Estimated by a model fitted to DFT

Formula; Method; Remark; Result
AlB2-type YSi2 (10-10)/δ-UO3 (110) stack; estimated r2SCAN+rVV10; this method failed a lab check: work of separation; work of interfacial separation 1.21 J/m^2
rhombohedral AgScO2 (01-12)/cubic SrSe (100) stack; estimated r2SCAN+rVV10; -; work of interfacial separation 0.72 J/m^2
A15 Nb3Te (100)/hexagonal Sr (10-10) stack; estimated r2SCAN+rVV10; -; work of interfacial separation 1.62 J/m^2
Cmcm BaPdS2(110) on P42/nmc HfO2(100); estimated r2SCAN+rVV10; -; work of interfacial separation 0.81 J/m^2
monoclinic Gd3BiO3 (001)/4H-CdBr2 (0001) [4H polytype] stack; estimated r2SCAN+rVV10; -; work of interfacial separation 0.48 J/m^2
Ce (111) on top of S-terminated 211 MAX-structured Ti2SC (0001); estimated r2SCAN+rVV10; this method has passed no lab check, and failed one on pairs that react; work of separation (WoS) 2.89 J/m^2
cubic ScPd3 (110)/β′-NbRu (111) stack; estimated r2SCAN+rVV10; -; work of interfacial separation 4.63 J/m^2
fcc Cu (110)/monoclinic NbSe3 (10-1) stack; estimated r2SCAN+rVV10; -; work of interfacial separation 1.2 J/m^2